Machine-learning estimates, not calculations

| crystal | space group | system | method | result |
|---|---|---|---|---|
| cubic Y2O3 | Ia-3 | pair made of C on the O site and Mn in an interstitial position | surrogate hybrid DFT (HSE06) | binding energy (positive if they attract) (between neutral defects) 2.31 eV |
| diamond-cubic Ge | - | pair made of a substitutional Be dopant and a substitutional S dopant | surrogate hybrid DFT (HSE06) | binding energy (positive if they attract) (Be_Ge(-2) + S_Ge(+2) → Be_Ge–S_Ge(0)) 1.41 eV |
| monoclinic ZrO2 | P2_1/c | pair made of Ca on the Zr site and Li on the Zr site | ML-estimated hybrid DFT (HSE06) | binding energy (positive if they attract) (Ca_Zr(0) + Li_Zr(-1) → Ca_Zr–Li_Zr(-1)) 1.26 eV |
| β-Si3N4 | P63/m | Mg on Si's site next to Sr on Si's site | ML-estimated hybrid DFT (HSE06) | binding energy (positive if they attract) (Fermi level at the conduction band's bottom) -1.81 eV |
| hexagonal La2O3 | - | pair made of N in an interstitial position and N in an interstitial position | estimated hybrid DFT (HSE06) | binding energy (positive if they attract) (N_i(+1) + N_i(+2) → N_i–N_i(+3)) 0.96 eV |
| α-quartz SiO2 | P3221 | Sn on Si's site next to a vacancy of Si | ML-hybrid DFT (HSE06) | binding energy (positive if they attract) (Sn_Si(0) + v_Si(-1) → Sn_Si–v_Si(-1)) 2.68 eV |
| CuAu-I ordered InGaAs2 | P-4m2 | Nb on Ga's site next to interstitial F, an ordered alloy | ML-estimated hybrid DFT (HSE06) | binding energy (positive if they attract) (Nb_Ga(+2) + F_i(-1) → Nb_Ga–F_i(+1)) 0.85 eV |
| zinc-blende GaP | - | pair made of Cl in an interstitial position and O in an interstitial position | surrogate hybrid DFT (HSE06) | binding energy (positive if they attract) (Cl_i(-1) + O_i(0) → Cl_i–O_i(-1)) 0.5 eV |
| wurtzite AlN | P63mc | Be on Al's site next to Fe on Al's site | surrogate hybrid DFT (HSE06) | binding energy (positive if they attract) (between neutral defects) 0.29 eV |
| zinc-blende SiGe | - | pair made of Sn on the Ge site and Be in an interstitial position, ordered mixed crystal | surrogate hybrid DFT (HSE06) | binding energy (positive if they attract) (Fermi level at the valence band's top) 0.1 eV |
| wurtzite GaN | P6_3mc | pair made of Sc on the Ga site and Cu in an interstitial position | ML-estimated hybrid DFT (HSE06) | binding energy (positive if they attract) (Fermi level at mid-gap) 0.32 eV |
| monoclinic HfO2 | P21/c | Ta on Hf's site next to Ti on Hf's site | surrogate hybrid DFT (HSE06) | binding energy (positive if they attract) (Ta_Hf(0) + Ti_Hf(-1) → Ta_Hf–Ti_Hf(-1)) 0.12 eV |